# Approximate values from a learned model (not simulated directly)

When Rh5Ga5Zn2Na3 (space group #150) is calculated with ML-r2SCAN, quasi-harmonic to first order, the direction-averaged linear expansion coefficient αL(300 K) computed with the r2SCAN functional is 15.0 10⁻⁶/K.
We ran an ML model of a dielectric-dependent hybrid+SOC on the SrTiO3/AgTaxSb1−xO3 (x = 0.5) interface, pseudomorphic on AgTaO3(001) (remark: this method failed a lab check) and found that its CBO (AgTa0.5Sb0.5O3 relative to SrTiO3) is 0.38 eV.
When a (0001)-oriented PdMgP surface (space group #189) is calculated with ML-r2SCAN, the work function is 3.59 eV.
When Zn/Hg site exchange in Hg12Zn2SrNa (space group #121) (charge: 0) is calculated with ML-r2SCAN, the ΔE for site exchange of a nearby atom pair is -0.03 eV.
When ordered Mg0.625Zn0.375O (space group #139) is calculated with ML-r2SCAN+U, the predicted electronic band gap is 2.96 eV.
We ran ML-r2SCAN on RhCo2Ti3 (space group #123) and found that its compression modulus is 176 GPa.
We ran ML-r2SCAN+rVV10 on non-crystalline germanium-silicon-antimony-sulfur (16 at.% Ge, 16 at.% Si, 44 at.% Sb and 24 at.% S) (remark: a learned potential made the glass) and found that its E is 34.8 GPa.
We ran ML-r2SCAN+rVV10 on amorphous B54Si16Ti16Al14 oxide (remark: a learned potential made the glass) and found that its ρ is 2.33 g cm⁻³.
When CrK5O4 (space group #10) is calculated with ML-r2SCAN+U, the E_f is -1.65 eV/atom.
When the IrO2(110)–monolayer phosphorene interface is calculated with ML-r2SCAN+rVV10, the energy per unit area to separate the interface into unrelaxed slabs is 2.65 J m⁻².
We ran ML-r2SCAN with HSE06 band edges on V3Si on 4H-SiC(0001) (remark: this method failed a lab check) and found that its ΦBn is 0.93 eV.
When a cubic CoGa(110) contact to tetragonal PbClF(001), coincidence cell 2 is calculated with ML-r2SCAN+rVV10 with HSE06 band edges (remark: this method failed a lab check), the ΦBn is 0.93 eV.
When SnTe in bilayer form is calculated with ML-r2SCAN+rVV10 (remark: this method failed a lab check), the interfacial work of separation is 0.387 J m⁻².
We ran ML-r2SCAN+rVV10 on hexagonal Nb4AlC3(0001) on a cubic HfB12(100) substrate (remark: this method failed a lab check) and found that its separation work is 4.84 J m⁻².
When the InAs/InP1−xSbx (x = 0.375) interface, pseudomorphic on InAs0.75Sb0.25(001) is calculated with ML-HSE06+SOC (remark: this method failed a lab check), the CBO (InP0.625Sb0.375 relative to InAs) is 0.43 eV.
We ran ML-r2SCAN+rVV10 on USr2K3S6 (space group #12) and found that its E_f is -1.96 eV/atom.